Estimated by a model fitted to DFT

According to surrogate HSE06, In on Ga's site next to interstitial N in beta-Ga2O3 (remark: shallow levels aren't counted) has a (+1/0) level measured from the valence band maximum of 2.31 eV.
According to ML-estimated HSE06 hybrid DFT, a defect pair of molybdenum on the indium site and a vanadium interstitial in c-In2O3 has a binding energy of the complex (E_F = E_v + E_g/2, positive = bound) of -2.23 eV.
According to surrogate HSE06, Nb on La's site next to Ni on Al's site in rhombohedral LaAlO3 in R-3c (remark: shallow levels aren't counted) has a 0/-1 thermodynamic level (from VBM) of 4.1 eV.
According to ML-predicted HSE06, a F atom occupying a N site next to a Nb_Ga substitution in wurtzite GaN has a binding energy associated with F_N(+2) + Nb_Ga(+2) → F_N–Nb_Ga(+4) of -1.85 eV.
According to ML-HSE06, a vacancy of Zn next to interstitial F in wurtzite ZnO has a binding energy associated with v_Zn(0) + F_i(-1) → v_Zn–F_i(-1) of 1.76 eV.
According to ML-predicted HSE06, Be on Si's site next to vanadium (V, which isn't a vacancy) on Si's site in 4H-SiC in P63mc has an association energy (positive means attraction) for Be_Si⁻ + vanadium_Si⁰ → (Be_Si–vanadium_Si)⁻ of 1.14 eV.
According to ML-predicted HSE06, the nearest-neighbour pair of substitutional In on the Ge site and one N atom in place of a host O atom in alpha-quartz GeO2 in P3121 has a binding energy, neutral complex from neutral partners of 1.49 eV.
According to surrogate HSE06, the Co_i defect with the As-on-Sn substitution as its nearest neighbour in alpha-SnO in P4/nmm has a complex binding energy for total charge 0 of 0.82 eV.
At the surrogate HSE06 level, a Si_Zr substitution beside Mg substituting for Hf in Hf0.5Zr0.5O2 in hafnia's polar orthorhombic form, with Hf and Zr in alternate (001) planes (remark: shallow levels aren't counted) shows a 0/-2 ionization level above the VBM of 1.46 eV.
At the estimated HSE06 level, the C-on-O substitution immediately neighbouring one C atom in place of a host Zr atom in baddeleyite (ZrO2) (remark: shallow levels aren't counted) shows a ε(+4/+2) above the valence band maximum of 2.72 eV.
According to ML-predicted HSE06, a complex of La substituting for Ti and a Sn_Ti substitution in rutile TiO2 has a pair binding energy at total charge +1 of 0 eV.
At the estimated HSE06 level, C on S's site next to Se on S's site in 2H-WS2 shows a binding energy (positive if they attract) (C_S(-1) + Se_S(0) → C_S–Se_S(-1)) of 0.03 eV.
At the ML-predicted HSE06 level, a F_i interstitial beside a Be atom at an interstitial site in c-Si (remark: shallow levels aren't counted) shows a ε(+1/-1) above the valence band maximum of 1.04 eV.
According to ML-predicted HSE06, Mg occupying one Si site immediately neighbouring a single As atom replacing O in α-quartz SiO2 has an association energy for As_O(-1) + Mg_Si(-2) → As_O–Mg_Si(-3) of -1.35 eV.
According to ML-predicted HSE06, an extra Fe atom between lattice sites immediately neighbouring Ti substituting for Si in β-Si3N4 in P63/m has a binding energy associated with Ti_Si(0) + Fe_i(+2) → Ti_Si–Fe_i(+2) of 0.43 eV.
At the ML-HSE06 level, the -2 state of interstitial O in zinc-blende GaSb shows a migration barrier of 1.7 eV.
According to ML-predicted HSE06, B on La's site next to C on La's site in hexagonal La2O3 has an energy gain upon B_La(+1) + C_La(+2) → B_La–C_La(+3) of 0.96 eV.
At the ML-estimated r2SCAN level, the -1 state of Mn_Cd with a neighbouring V_Cd in zinc-blende CdTe shows a migration barrier of 1.44 eV.
At the ML-estimated HSE06 level, a P_O substitution paired with tantalum substituting for hafnium in monoclinic HfO2 (remark: shallow levels aren't counted) shows a (+6/+4) level measured from the valence band maximum of 1.66 eV.
According to ML-predicted HSE06, a nearest-neighbor pair of a Mn atom at an interstitial site and C at an Al site in α-Al2O3 (remark: shallow levels aren't counted) has a ε(+1/0) referenced to the valence band edge of 4.21 eV.
At the ML-estimated HSE06 level, the Mn interstitial directly beside the C_i defect in C-type Y2O3 shows a complex binding energy with E_F at mid-gap of 1.1 eV.
According to ML-predicted HSE06, Zn on Mg's site next to interstitial Mn in MgO in Fm-3m has a pair binding energy for a Fermi level at the conduction band's bottom of 0.81 eV.
At the ML-HSE06 level, Re on Al's site next to Zn on Al's site in wurtzite AlN shows a pair binding energy at total charge 0 of 0.67 eV.
At the ML-r2SCAN level, Ti(Be) diffusing via V(Be) carrying total charge -2 in BeO (wurtzite) shows a migration enthalpy of 2.28 eV.